However they are worded, all statements below give machine-learned estimates of the named method's results, not calculations or measurements. Some random noise has been added.

Next is a single vanadium interstitial trapped by a vacant site bordered by one Al in substitutional positions in diamond-cubic Ge (Fd-3m), where ML-estimated HSE06 puts the trap binding energy (last interstitial only, all species neutral, positive if trapped) at 2.76 eV.
In this work, the binding energy (neutral pair from neutral constituents, energy released on pairing) for a Ru–Cl defect pair (Ru$_{\mathrm{i}}$–Cl$_{\mathrm{i}}$) in diamond-cubic germanium (Fd-3m, #227) at the ML-estimated HSE06 level is about 0.4 eV.
Entry for a cadmium atom occupying a silicon lattice site paired with a rhenium atom occupying a silicon lattice site in zinc-blende SiGe (compositionally ordered alloy): ML-estimated HSE06 pairing energy (> 0 is attractive) for neutral pair from neutral constituents = 0.2 eV.
The ML-estimated HSE06 number for the binding energy (positive if they attract) (between neutral defects) of interstitial F next to interstitial Ta in zinc-blende SiGe (F-43m, an ordered alloy) is 1.3 eV.
In ML-estimated HSE06, the pair binding energy (neutral pair from neutral constituents, positive = bound) associated with the Ta–Re complex (Ta_i–Re_Si) in zincblende SiGe (long-range-ordered alloy) is 2.46 eV.
